Estimated by a model fitted to DFT

Formula & Functional & Remark & Result \\
\hline
Al$_{4}$CO$_{4}$ (010)/BaSiO$_{3}$ (001) & estimated r2SCAN+rVV10 & - & separation work 0.97 J m⁻² \\
Pm-3m HoTl(100) on Pm-3m NdCd(110) & estimated r2SCAN+rVV10 & - & separation work 2.21 J m⁻² \\
CoSn$_{2}$ (100)/Dy (10$\bar{1}$1) & estimated r2SCAN+rVV10 & - & separation work 2.57 J m⁻² \\
VIr$_{3}$ (100)/Ca$_{2}$PI (10$\bar{1}$4) & estimated r2SCAN+rVV10 & this method failed a lab check: work of separation & separation work 2.1 J m⁻² \\
Fe$_{4}$N (100)/TmAu (100) & estimated r2SCAN+rVV10 & - & separation work 3.19 J m⁻² \\
HoMg (100)/ThTe (110) & estimated r2SCAN+rVV10 & - & separation work 1.79 J m⁻² \\
P63/mcm Y5Ge3(0001) on Fddd TiGe2(001) & estimated r2SCAN+rVV10 & - & separation work 2.47 J m⁻² \\
Ni(111) on Pd2Si(11−21) (Fe2P structure) & estimated r2SCAN+rVV10 & this method has passed no lab check, and failed one on pairs that react & ideal work of separation (W$_{sep}$) 3.61 J m⁻² \\
Fm-3m Ag(111) on Pm-3m SmRh(111) & estimated r2SCAN+rVV10 & - & separation work 2.41 J m⁻² \\
ScB$_{12}$ (110)/bcc W (110) & estimated r2SCAN+rVV10 & - & separation work 4.81 J m⁻² \\
Ta$_{3}$Al$_{2}$C (110)/Ti$_{3}$AlC (110) & estimated r2SCAN+rVV10 & - & separation work 4.5 J m⁻² \\
Sc$_{2}$O$_{2}$S (0001)/InN (0001)B & estimated r2SCAN+rVV10 & - & separation work 1.7 J m⁻² \\